Estimated by a model fitted to DFT

formula  functional  remark  work of separation per unit area [J/m²]
orthorhombic Zr3AlN(021) with a body-centered cubic W(110) overlayer  ML-predicted r2SCAN+rVV10  -  4.88
Pbcn W2C(101) on P63/mmc PdTe(10-11)  ML-predicted r2SCAN+rVV10  -  3.2
orthorhombic RuAs2(101) with a tetragonal Ni3P(110) overlayer  ML-predicted r2SCAN+rVV10  this method failed a lab check: work of separation  2.34
cubic SrCl2(111) with an orthorhombic Cu2GeTe3(101) overlayer  ML-predicted r2SCAN+rVV10  this method failed a lab check: work of separation  0.23
orthorhombic PdSi(101) with a B2 LiTl(110) overlayer  ML-predicted r2SCAN+rVV10  -  1.76
cubic AlP(110) with a cubic LaRu2(111) overlayer  ML-predicted r2SCAN+rVV10  this method failed a lab check: work of separation  1.81
P21/m Nb2Se3(10-1) on Pnma Sr3GeO(100)  ML-predicted r2SCAN+rVV10  this method failed a lab check: work of separation  1.1
P63/mcm Ti5Si3(0001) on P-62m Pd2Si(0001)  ML-predicted r2SCAN+rVV10  -  3.65
MAX-phase Ti2GaN(10-11) with a hexagonal Hf(10-10) overlayer  ML-predicted r2SCAN+rVV10  -  3.62
Pbcn FeAl3Si2(001) on F-43m CdSe(110)  ML-predicted r2SCAN+rVV10  this method failed a lab check: work of separation  1.26
orthorhombic CaSO4(100) with a trigonal TiSe2(0001) overlayer  ML-predicted r2SCAN+rVV10  this method failed a lab check: work of separation  0.26
monoclinic NbSe3(001) with a cubic LaPb3(100) overlayer  ML-predicted r2SCAN+rVV10  -  1.45